| formula | space group | system | method | result |
|---|---|---|---|---|
| amorphous Se24Si12S42Te22 | - | - | an ML model of a learned potential | density 3.44 g/cm³ |
| Y2Ba2O5 | P4/mmm, tetragonal | - | ML-r²SCAN | bulk modulus 97 GPa |
| Ca2FeGaPTe3 | P4/nmm | - | ML-r²SCAN | shear modulus 22.8 GPa |
| Y6Sc9Al3Ga2N20 | P-43m | (110) surface | ML-r²SCAN | ionization potential 3.70 eV |
| NaLi2P | P63/mmc, hexagonal | - | ML-HSE06 | estimated band gap 1.60 eV |
| Pb3Zr4C2 | P63/mmc, hexagonal | - | ML-r²SCAN | formation energy -0.66 eV/atom |
| SnGeSiO6 | P312, trigonal | calculated at 300 K | ML-r²SCAN | isotopically pure lattice thermal conductivity 26.9 W/(m K) |
| Al7Zn4Ca3(30-2) surface | C2/m, monoclinic | - | ML-r²SCAN | work function 3.75 eV |